Values estimated by a neural network:

With ML-HSE06 with spin–orbit coupling, we obtain for GaSb/MgS$_{0.375}$Te$_{0.625}$, (001) orientation, at the in-plane lattice constant of GaAs (remark: this method failed a lab check) a conduction band step from the first layer to the second layer of 0.09 eV.
With ML-HSE06 with spin–orbit coupling, we obtain for Zn$_{0.1875}$Cd$_{0.8125}$Se/In$_{0.625}$Ga$_{0.375}$As$_{0.5}$P$_{0.5}$, (001) orientation, at the in-plane lattice constant of InP (remark: this method failed a lab check) a conduction band step from the first layer to the second layer of 0.11 eV.
Calculations on In0.0625Al0.1875Ga0.75As/MgS on GaAs(001) with ML-HSE06 with spin–orbit coupling (remark: this method failed a lab check) yield a conduction band step from the first layer to the second layer of 0.42 eV.
Calculations on AlAs/Al0.4375Ga0.5625As on GaAs(110) with ML-HSE06 with spin–orbit coupling (remark: this method failed a lab check) yield a conduction band step from the first layer to the second layer of 0.27 eV.
With ML-HSE06 with spin–orbit coupling, we obtain for Al$_{0.5625}$Ga$_{0.4375}$As$_{0.6875}$P$_{0.3125}$/GaAs$_{0.375}$P$_{0.625}$, (001) orientation, at the in-plane lattice constant of GaAs (remark: this method failed a lab check) a conduction band step from the first layer to the second layer of 0.04 eV.
Calculations on AlAs$_{0.5625}$P$_{0.4375}$/Al$_{0.1875}$Ga$_{0.8125}$As, (001) orientation, at the in-plane lattice constant of GaAs with ML-HSE06 with spin–orbit coupling (remark: this method failed a lab check) yield a conduction band step from the first layer to the second layer of 0.24 eV.
With ML-HSE06 with spin–orbit coupling, we obtain for In0.3125Ga0.6875P/Al0.8125Ga0.1875As0.75P0.25 on GaAs(001) (remark: this method failed a lab check) a conduction band step from the first layer to the second layer of -0.16 eV.
Calculations on In$_{0.75}$Ga$_{0.25}$As$_{0.5625}$P$_{0.4375}$/Al$_{0.5625}$Ga$_{0.4375}$As, (001) orientation, at the in-plane lattice constant of GaAs with ML-HSE06 with spin–orbit coupling (remark: this method failed a lab check) yield a conduction band step from the first layer to the second layer of 0.69 eV.
With ML-HSE06 with spin–orbit coupling, we obtain for GaAs$_{0.1875}$Sb$_{0.8125}$/In$_{0.5625}$Al$_{0.4375}$As$_{0.625}$P$_{0.375}$, (001) orientation, at the in-plane lattice constant of InP (remark: this method failed a lab check) a conduction band step from the first layer to the second layer of -0.12 eV.
With ML-HSE06 with spin–orbit coupling, we obtain for Zn$_{0.3125}$Cd$_{0.6875}$Se/Al$_{0.875}$Ga$_{0.125}$As$_{0.75}$Sb$_{0.25}$, (001) orientation, at the in-plane lattice constant of InP (remark: this method failed a lab check) a conduction band step from the first layer to the second layer of 0.80 eV.
With ML-HSE06 with spin–orbit coupling, we obtain for In$_{0.125}$Al$_{0.3125}$Ga$_{0.5625}$As/GaAs, (110) orientation, at the in-plane lattice constant of In$_{0.125}$Ga$_{0.875}$As (remark: this method failed a lab check) a conduction band step from the first layer to the second layer of -0.23 eV.
Calculations on GaAs$_{0.5}$Sb$_{0.5}$/In$_{0.75}$Al$_{0.25}$P, (001) orientation, at the in-plane lattice constant of GaAs with ML-HSE06 with spin–orbit coupling (remark: this method failed a lab check) yield a conduction band step from the first layer to the second layer of 0.02 eV.
Calculations on In$_{0.3125}$Ga$_{0.6875}$As/ZnSe, (001) orientation, at the in-plane lattice constant of GaAs with ML-HSE06 with spin–orbit coupling (remark: this method failed a lab check) yield a conduction band step from the first layer to the second layer of 0.42 eV.
With ML-HSE06 with spin–orbit coupling, we obtain for In0.125Ga0.875Sb/ZnTe on In0.5Al0.5P(001) (remark: this method failed a lab check) a conduction band step from the first layer to the second layer of 0.49 eV.
With ML-HSE06 with spin–orbit coupling, we obtain for CdS0.3125Se0.625Te0.0625/InAs0.3125P0.6875 on ZnTe(001) (remark: this method failed a lab check) a conduction band step from the first layer to the second layer of 0.01 eV.
Calculations on In0.1875Al0.25Ga0.5625As/GaAs on GaP0.875Sb0.125(001) with ML-HSE06 with spin–orbit coupling (remark: this method failed a lab check) yield a conduction band step from the first layer to the second layer of 0.00 eV.